Rough figures, taken from calculations and perturbed at random

approximate HSE06 gives phosphorus replacing a silicon atom in β-Si3N4 (remark: some electrons of P_Si(-3) may be the host's own) a -1/-3 level, VBM-referenced of 5.12 eV.
approximate HSE06 gives the 1NN complex of Sc substituting for Si with substitutional Sc on the Si site in 4H-SiC [P63mc] a ε(0/-1) − E_V of 0.82 eV.
approximate HSE06 predicts that B in place of one Si atom paired with C on the O site in α-quartz SiO2 [P3221] (remark: B_Si–C_O(-3) has rearranged away from the named sites; B_Si–C_O(-3) may not be converged) has a ε(-2/-3) above the valence band maximum of 6.42 eV.
approximate HSE06 gives Zr at a Hf site beside W on the Hf site in monoclinic HfO2 an energy of the +2/+1 transition above the valence band top of 2.56 eV.
approximate HSE06 predicts that N on O's site next to Sr on La's site in hexagonal La2O3 (remark: the host may rearrange around N_O–Sr_La(+4); N_O–Sr_La(+4) may not be converged) has a transition level above valence band (+4/+3) of 1.46 eV.
approximate HSE06 gives the 1NN complex of a single Ti vacancy with a vacant O site in anatase TiO2 (remark: the host may rearrange around v_O–v_Ti(+1)) a +1/-2 level relative to the VBM of 1.21 eV.
approximate HSE06 gives the Zn_Ga-V_Ga complex in zinc-blende GaP (remark: Zn_Ga–v_Ga can rearrange into a lower defect) a transition level above valence band (-3/-4) of 1.84 eV.
approximate HSE06 gives a complex of a H atom at an interstitial site and a H interstitial in crystalline InGaZnO4, with Ga and Zn ordered in rows (remark: at or just beyond a band edge in HSE06) a +2/0 charge-state transition energy above the VBM of 3.23 eV.
approximate HSE06 predicts that the nearest-neighbour configuration of the Al-on-Sc substitution and Zr substituting for Sc in bixbyite Sc2O3 has a thermodynamic charge transition level (0/-1) from the valence band of 5.14 eV.
approximate HSE06 predicts that a nearest-neighbor pair of Mg on the Zr site and Ca at a Zr site in monoclinic ZrO2 (remark: the host may rearrange around Ca_Zr–Mg_Zr(0); the host may rearrange around Ca_Zr–Mg_Zr(-1)) has a 0/-1 ionization level above the VBM of 1.36 eV.
approximate HSE06 predicts that a single N atom replacing O paired with the Sc-on-Hf substitution at nearest-neighbour distance in Hf0.5Zr0.5O2 in hafnia's polar orthorhombic form, with Hf and Zr in alternate (001) planes has a location of ε(+3/+2) above the valence band edge of 1.44 eV.
approximate HSE06 gives an Ag_Zn substitution in wurtzite ZnO [P63mc] a thermodynamic charge transition level (+1/0) from the valence band of 0.13 eV.